{"formula": "LuGa3O6 (lutetium gallium oxide)", "sg": "R3", "xc": "ML-r2SCAN+U", "valence-band hole effective mass [m₀]": 4}
{"formula": "Hg2RbK3BrCl3F4", "sg": "P-1", "xc": "ML-r2SCAN, averaged at 300 K, over all directions", "average effective mass of holes [m₀]": 4}
{"formula": "BaSrHgAs2 (barium strontium mercury arsenide)", "sg": "Cmc2_1", "xc": "ML-r2SCAN+rVV10", "valence-band hole effective mass [m₀]": 0.4}
{"formula": "CsTiVF6 (cesium titanium vanadium fluoride)", "sg": "Imma", "xc": "ML-r²SCAN", "valence-band hole effective mass [m₀]": 9}
{"formula": "PbNaBaRbO4", "sg": "Pnn2", "xc": "ML-r²SCAN", "valence-band hole effective mass [m₀]": 5}
{"formula": "SrPdTe (strontium palladium telluride)", "sg": "I4_1md", "xc": "ML-r2SCAN+rVV10", "valence-band hole effective mass [m₀]": 0.4}
{"formula": "Ba2BiNbO6 (barium bismuth niobium oxide)", "sg": "Fm-3m", "xc": "ML-r²SCAN", "valence-band hole effective mass [m₀]": 0.4}
{"formula": "La2BiF11 (lanthanum bismuth fluoride)", "sg": "Ibam", "xc": "ML-r2SCAN, averaged at 300 K, over all directions", "average effective mass of holes [m₀]": 11}
{"formula": "KRa3NbO6 (potassium radium niobium oxide)", "sg": "R-3c", "xc": "ML-r²SCAN", "valence-band hole effective mass [m₀]": 5}
{"formula": "Ga5P3Se3", "sg": "Pmm2", "xc": "ML-r²SCAN", "valence-band hole effective mass [m₀]": 0.7}
{"formula": "Ac2Ge4SO14", "sg": "P-1", "xc": "ML-r²SCAN", "valence-band hole effective mass [m₀]": 6}
{"formula": "NaBi3O2(PO4)2", "sg": "P1", "xc": "ML-r²SCAN", "valence-band hole effective mass [m₀]": 2.8}
{"formula": "V2FeNa2CsO8", "sg": "P-3m1", "xc": "ML-r2SCAN+rVV10, averaged at 300 K", "average effective mass of holes [m₀]": 4}
{"formula": "Ba3SrGe3O11", "sg": "R-3c", "xc": "ML-r²SCAN", "valence-band hole effective mass [m₀]": 7}
{"formula": "K2LiRuF6", "sg": "I4/mmm", "xc": "ML-r²SCAN", "valence-band hole effective mass [m₀]": 14}
{"formula": "GdO2H2Cl", "sg": "P2_1/m", "xc": "ML-r2SCAN+rVV10", "valence-band hole effective mass [m₀]": 1.9}